ML estimates for real and hypothetical materials

amorphous (SiO₂)₀.₈₇₈(HfO₂)₀.₀₆₃(Y₂O₃)₀.₀₃₂(P₂O₅)₀.₀₂₆ / ML-r²SCAN (remark: a learned potential made the glass) / static dielectric constant 4.82
Y₅AsS₄ (space group I4/m, #87), (110)-oriented surface / ML-r²SCAN / work function 2.24 eV